Q: What does ML-r2SCAN+rVV10 give for TaHgRbBr6 (P-3, trigonal)?
A: The electron band mass is 3.1 m0.

Q: What does ML-r2SCAN+rVV10 give for ZnPbAgCl5 (C2/c, monoclinic)?
A: The electron band mass is 1.10 m0.

Task: estimate the ML-DFT (r2SCAN) result for Al2CaO4 (P21/m, monoclinic).
Answer: electron band mass 1.22 m0

Task: estimate the ML-r2SCAN+U result for VAl2(PO4)2(OB)2·8H2O (P-1, triclinic).
Answer: electron band mass 18.7 m0

Q: What does ML-r2SCAN+U give for fergusonite NbCeO4?
A: The electron band mass is 2.19 m0.

Task: estimate the ML-DFT (r2SCAN) result for MoY3O7 (Amm2, orthorhombic).
Answer: electron band mass 1.87 m0

Q: What does ML-r2SCAN+rVV10 give for BaP2O4 (C2/m)?
A: The electron band mass is 1.36 m0.

Task: estimate the ML-r2SCAN+rVV10 result for NaTaB2O6 (R-3, rhombohedral).
Answer: electron band mass 1.67 m0

Q: What does ML-r2SCAN+rVV10, without spin-orbit coupling, over all directions give for RbDy2CuS4 (Cmcm)?
A: The electron band mass is 0.63 m0.

Q: What does ML-r2SCAN+rVV10 give for Ti2CuSbO6 (Pbca, orthorhombic)?
A: The electron band mass is 2.74 m0.

Q: What does ML-r2SCAN+U give for MoVMg2O6 (C2/m, monoclinic)?
A: The electron band mass is 2.18 m0.

Q: What does ML-r2SCAN+rVV10 give for C8H8INO (P21/c, monoclinic)?
A: The electron band mass is 4.7 m0.